Surrogate-model predictions

NiAl (110) (Pm-3m) with an Au (110) (Fm-3m) overlayer by surrogate r²SCAN+rVV10 → W_sep 3.06 J m⁻²
Hf (0001) (P63/mmc) with a BiTi8O7 (010) (Cmmm) overlayer by surrogate r²SCAN+rVV10 → W_sep 2.87 J m⁻²
P63/mmc Co(10-10) on P63/mmc NiAs(10-10) by surrogate r²SCAN+rVV10 → W_sep 2.61 J m⁻²
Aem2 Ta3S2(010) on R3c BiAlO3(11-20) by surrogate r²SCAN+rVV10 (remark: this method failed a lab check: work of separation) → W_sep 1.19 J m⁻²
RhTe (10-10) (P63/mmc) with a W2B (001) (I4/mcm) overlayer by surrogate r²SCAN+rVV10 → W_sep 3.62 J m⁻²
CsPbBr3 (010) (Pnma) with a SrSnO3 (001) (Pnma) overlayer by surrogate r²SCAN+rVV10 → W_sep 0.67 J m⁻²
C (0001) (P63/mmc) with a CaAg (001) (Cmcm) overlayer by surrogate r²SCAN+rVV10 → W_sep 0.66 J m⁻²
NaCl (100) (Fm-3m) with a TmNiSb (100) (F-43m) overlayer by surrogate r²SCAN+rVV10 → W_sep 0.53 J m⁻²
TiB2 (10-11) (P6/mmm) with a PtCoO2 (01-12) (R-3m) overlayer by surrogate r²SCAN+rVV10 → W_sep 2.87 J m⁻²
Ba2PdF6 (100) (Cmce) with a CaTe (100) (Fm-3m) overlayer by surrogate r²SCAN+rVV10 → W_sep 1.2 J m⁻²
TbZn (110) (Pm-3m) with a Pd (110) (Fm-3m) overlayer by surrogate r²SCAN+rVV10 → W_sep 4.19 J m⁻²
R-3m RbSmO2(10-14) on Immm CsO(011) by surrogate r²SCAN+rVV10 → W_sep 0.26 J m⁻²